Calculated results with some random noise added

Task: estimate the approximate HSE06 result for a single Ge vacancy and Bi at a site normally held by Ge on neighbouring sites in germanium.
Answer: binding energy (positive if they attract) (Bi_Ge(+1) + v_Ge(-4) → Bi_Ge–v_Ge(-3)) 2.04 eV

Task: estimate the approximate r2SCAN result for migration of interstitial N in YF3 (Pnma) (orthorhombic, charge -3) (remark: r2SCAN's barrier changed by +0.31 eV from the smaller supercell to the larger, so it may not be converged in the cell's size).
Answer: long-range migration barrier (along [0 0 1]) 1.96 eV

Task: estimate the approximate HSE06 result for Nb on Hf's site next to Y on Hf's site in monoclinic HfO2 (P21/c).
Answer: E(+1/0) − E_VBM 0.49 eV

Task: estimate the approximate HSE06 result for an O_i interstitial beside silicon on the lanthanum site in A-La2O3.
Answer: fixed-charge binding energy for Si_La(+1) + O_i(+1) → Si_La–O_i(+2) 0.13 eV

Q: What does approximate HSE06 give for Al on Zr's site next to Mg on Zr's site in monoclinic ZrO2 (remark: the host may rearrange around Al_Zr–Mg_Zr(+1); the host may rearrange around Al_Zr–Mg_Zr(0))?
A: The transition level for +1/0 relative to the VBM is 0.44 eV.

Task: estimate the approximate HSE06 result for the N_O-H_i complex in wurtzite ZnO (P63mc).
Answer: charge-conserving binding energy for N_O(-1) + H_i(+1) → N_O–H_i(0) 1.48 eV

Task: estimate the approximate HSE06 result for a nearest-neighbor pair of a vacant oxygen site and substitutional magnesium on the aluminum sublattice in θ-Al2O3.
Answer: energy of the +1/-1 transition above the valence band top 4.14 eV

Task: estimate the approximate DFT-r2SCAN result for interstitial vanadium diffusion in 4H-silicon carbide (neutral, unpaired electrons: 1) (remark: The lowest form's or the saddle's largest moves, in the smaller cell and then in HSE06, add up to over 0.8 Å, so HSE06's value is less sure).
Answer: migration barrier (within the (0 0 1) plane) 2.86 eV

Task: estimate the approximate HSE06 result for In on Ga's site next to interstitial Li in wurtzite GaN.
Answer: complex binding energy with E_F at the conduction band's bottom -0.27 eV

Task: estimate the approximate HSE06 result for C on the N sublattice with the C_N substitutional defect as its nearest neighbour in wurtzite AlN (P63mc).
Answer: binding energy of the -2 complex -0.43 eV

Q: What does approximate HSE06 give for the F_O-V_O complex in rock-salt MgO?
A: The pair binding energy at total charge +2 is -0.41 eV.

Q: What does approximate HSE06 give for substitutional Sr on the La site paired with Mg occupying one Al site at nearest-neighbour distance in rhombohedral LaAlO3?
A: The pair binding energy for a Fermi level at mid-gap is -0.02 eV.

Task: estimate the approximate HSE06 result for Pt on Si's site next to interstitial H in diamond cubic Si.
Answer: association energy for Pt_Si(-1) + H_i(+1) → Pt_Si–H_i(0) 1.33 eV

Q: What does approximate HSE06 give for a complex of Al at a Zn site and In on the Zn site in zinc-blende ZnSe?
A: The binding energy with the Fermi level at mid-gap is -0.29 eV.

Q: What does approximate HSE06 give for a nearest-neighbor pair of N substituting for O and C in place of one O atom in β-Ga2O3 (C2/m)?
A: The binding energy (positive if they attract) (Fermi level at the conduction band's bottom) is 0.8 eV.

Task: estimate the approximate HSE06 result for Sb occupying one Sn site immediately neighbouring one Zn atom in place of a host Sn atom in rutile SnO2.
Answer: +2/+1 charge-state transition energy above the VBM 0.43 eV

Q: What does approximate HSE06 give for a nearest-neighbor pair of Si substituting for B and B substituting for N in bulk hexagonal BN?
A: The ε(0/-1) above the valence band maximum is 3.26 eV.

Task: estimate the approximate HSE06 result for a complex of carbon at an oxygen site and a hydrogen interstitial in c-In2O3 (remark: the host may rearrange around C_O–H_i(+5); C_O–H_i(+5) may not be converged; the host may rearrange around C_O(+4)).
Answer: energy released by the reaction C_O(+4) + H_i(+1) → C_O–H_i(+5) -0.54 eV

Task: estimate the approximate HSE06 result for a complex of a C_O substitution and a vacant O site in α-quartz SiO2 (remark: C_O–v_O(-1) has rearranged away from the named sites; C_O–v_O(-2) has rearranged away from the named sites).
Answer: -1/-2 level, VBM-referenced 5.99 eV

Q: What does approximate HSE06 give for the Mg-on-Zn substitution in the first coordination shell of the Sn-on-In substitution in InGaZnO4 (P2/m) (an ordered alloy)?
A: The binding energy (positive if they attract) (Fermi level at mid-gap) is -0.35 eV.

Q: What does approximate HSE06 give for F replacing an O atom paired with a V_Hf vacancy in HfZrO4 (Pc) (an ordered alloy) (remark: the host may rearrange around F_O–v_Hf(0); F_O–v_Hf can rearrange into a lower defect)?
A: The transition level for 0/-3 relative to the VBM is 1.56 eV.

Task: estimate the approximate r2SCAN result for the -3 state of vacancy-assisted Al on Y sites (with V_Y) in Y2O3 (bixbyite).
Answer: rate-limiting migration barrier (in all three dimensions) 2.61 eV

Q: What does approximate r2SCAN give for C migration by the vacancy mechanism in BeO (P63mc) (wurtzite, on O's site, paired with a vacancy of O, charge -2) (remark: At the highest saddle the closed shell isn't the lowest electronic state)?
A: The migration barrier (within the (0 0 1) plane) is 5.29 eV.

Task: estimate the approximate HSE06 result for Se on S's site next to Ti on Mo's site in molybdenite (MoS2) (P63/mmc).
Answer: thermodynamic -1/-2 level above the valence band 0.67 eV

Q: What does approximate HSE06 give for a calcium vacancy in fluorite CaF2 (remark: the host may rearrange around v_Ca(0))?
A: The charge transition level (0/-1) below the conduction band minimum is 7.55 eV.

Task: estimate the approximate HSE06 result for beryllium on the gallium site paired with copper on the gallium site in zinc-blende GaAs (F-43m).
Answer: energy lowering upon pairing, Be_Ga(-1) + Cu_Ga(-1) → Be_Ga–Cu_Ga(-2) -0.28 eV

Task: estimate the approximate r2SCAN result for interstitial Sn diffusion in InP (F-43m) (zinc-blende, charge 0).
Answer: migration barrier (in all three dimensions) 0.6 eV

Task: estimate the approximate HSE06 result for a vacancy of Sc next to interstitial H in bixbyite Sc2O3.
Answer: E_C − ε(-2/-4) 0.53 eV

Q: What does approximate HSE06 give for substitutional S on the O sublattice diffusing with a O vacancy with charge 0 in litharge-type SnO (remark: The lowest form's or the saddle's largest moves, in the smaller cell and then in HSE06, add up to over 0.8 Å, so HSE06's value is less sure)?
A: The energy barrier for diffusion (excluding formation) (within the (0 0 1) plane) is 1.87 eV.

Task: estimate the approximate r2SCAN result for Ta-site Cr with an adjacent Ta vacancy in TaC (rock-salt) (remark: The lowest form has the vacancy as far from the guest as the definition allows, so they may repel, and be kept together only by the definition).
Answer: migration energy (in all three dimensions) 5.29 eV

Task: estimate the approximate HSE06 result for a complex of Sn replacing a Ge atom and a vacancy on the Ge site in zinc-blende SiGe (an ordered alloy) (remark: Sn_Ge–v_Ge(0) can rearrange into a lower defect; Sn_Ge(0) can rearrange into a lower defect; v_Ge(0) can rearrange into a lower defect).
Answer: binding energy (positive if they attract) (between neutral defects) 0.64 eV

Task: estimate the approximate HSE06 result for a complex of the O monovacancy and the Al-on-Ti substitution at nearest-neighbour separation in tetragonal SrTiO3 (remark: sensitive to the host's soft mode; the perfect host can distort, which the reference lacks).
Answer: binding energy in the neutral charge state 2.58 eV